Estimated by a model fitted to DFT

θ-Al2O3, In_Al-Lu_Al pair | ML-predicted HSE06 (remark: shallow levels aren't counted) | charge transition level (+1/0) below the conduction band minimum 6.29 eV
α-quartz SiO2, Ba_Si-N_i complex | estimated HSE06 (remark: shallow levels aren't counted) | charge transition level (-2/-3) below the conduction band minimum 1.88 eV